## AuCu$_{2}$S$_{3}$ (Immm, orthorhombic)
ML-r2SCAN results
interband ε$_{2}$ at 1 eV: 14.4